## Y3Si5/4H-SiC(000-1) Schottky junction
ML-r²SCAN results
interface energy per unit area: 1.6 J/m^2

## crystalline Ag3Cu/a-Al2O3 interface
ML-r²SCAN results
remark: a learned potential made the glass; this method failed a lab check
effective workfunction Φ_eff: 4.4 eV

## amorphous silicon-antimony-selenium (24 at.% Si, 10 at.% Sb and 66 at.% Se)
ML-r2SCAN+D3 results
remark: a learned potential made the glass
energy of formation (E_form): -0.3 eV per atom

## MnPtSe in P4/nmm, (001) surface
an ML model of the study of adsorption in HSE06 (starting from r2SCAN's structures) results
HSE06-calculated chlorine adsorption energy ΔE_Cl: 0.4 eV

## orthorhombic barium carbonate in Pnma, No. 62, Br dopant on an O site
ML-HSE06 results
remark: further charges may be stable
(+/0) defect level above the top of the valence band: 3.4 eV

## rhombohedral Ac2SiSe in R-3m, No. 166
ML-r²SCAN results
room-temperature resistivity: 59 uOhm cm

## TaGa2Al in I-4m2, (101) surface
ML-r²SCAN results
surface energy σ: 1.7 J/m^2

## tetragonal CuUF6 in I-4, No. 82
ML-r2SCAN+U+rVV10 results
formation energy: -3.1 eV per atom

## tetragonal SbCo4Al3(116) surface in I4/mmm, No. 139
ML-r²SCAN results
surface energy σ: 1.7 J/m^2

## amorphous Si56Ta31Al13 oxynitride with 7% N
ML-r²SCAN results
remark: a learned potential made the glass
energy of formation (E_form): -2.8 eV per atom

## monoclinic Er2OS2 in P21/c, No. 14
ML-r2SCAN+rVV10 results
static dielectric constant: 16

## tetragonal BaWS4(001) surface in I41/a, No. 88
ML-r2SCAN+rVV10 results
surface energy σ: 0.3 J/m^2